Output of a DFT surrogate for known or invented materials (not simulated directly):

With ML-DD-RSH-CAM, we obtain for a vacant N site in triclinic C14H15N3S (P-1) (remark: further charges may be stable) a charge-state transition level (+1/0) referenced to the VBM of 1.17 eV. Calculations on glassy 97HfO2·3ZrO2 with ML-r²SCAN+rVV10 (remark: a learned potential made the glass) yield a formation energy per atom of -3.73 eV atom⁻¹. With ML-DFT (r2SCAN), we obtain for a (102)-oriented surface of tetragonal Hf2TiPd (P4/mmm) an E_vac − EF of 4.06 eV. With ML-r²SCAN with HSE06 band edges, we obtain for Cl on O's site in Sr3Al3Ge2SbO14 (P321) (in the growth that favours it most) (remark: further charges may be stable) a defect formation energy at mid-gap of 1.54 eV. Calculations on orthorhombic Zr6Ta15Ru5W6 (Cmmm) with ML-DFT (r2SCAN) yield an incompressibility of 212 GPa. Calculations on the junction between Al0.9375Ga0.0625As0.375Sb0.625 and AlSb0.875As0.125 (substrate: GaSb(110)) with ML-HSE06 + SOC (remark: this method failed a lab check) yield a valence-band edge of Al0.9375Ga0.0625As0.375Sb0.625 above that of AlAs0.125Sb0.875 of -0.04 eV. Calculations on Mn5SnO8 (P1) with ML-r²SCAN+U and HSE06 yield an ion-clamped dielectric constant of 4.95. With ML-DFT (r2SCAN), we obtain for orthorhombic Ca2RhAs3 (Fmmm) an electron-phonon resistivity at 300 K of 74 uOhm cm. Calculations on the junction between ZnTe and Mg0.25Cd0.75Te (substrate: In0.875Ga0.125Sb(001)) with ML-HSE06 + SOC (remark: this method failed a lab check) yield a valence-band edge of ZnTe above that of Cd0.75Mg0.25Te of 0.37 eV. Calculations on orthorhombic S2Au3 (Cmcm) with ML-DFT (r2SCAN) yield a modulus of rigidity of 12.8 GPa. With ML-r²SCAN+rVV10, we obtain for bilayer NbS2Br2 (remark: this method failed a lab check) a work of adhesion of 0.224 J m⁻². Calculations on the (101) surface of TiPd (P4/mmm) with ML-RPBE yield an Ead of S using RPBE of -2.74 eV. Calculations on melt-quenched amorphous Ca39La31Ti30 with ML-DFT (r2SCAN) (remark: a learned potential made the glass; the modulus is about 15% above a fully relaxed glass's) yield a Young's modulus of 24.8 GPa. With ML-r²SCAN+rVV10 with HSE06 band edges, we obtain for Ru(0001) in contact with orthorhombic perovskite-structured LaGaO3(010) a ΦBn of 2.76 eV. Calculations on orthorhombic MnGe2O4 (Amm2) (300 K) with ML-r²SCAN+rVV10 yield a lattice contribution to thermal conductivity in the isotopically pure limit of 5.4 W/mK. With ML-HSE06 on a learned potential's paths, we obtain for interstitial Mg diffusion in orthorhombic MgTeO3 (Pnma) (ion charge: 2, path: the easiest) a migration energy ΔEm of 0.56 eV.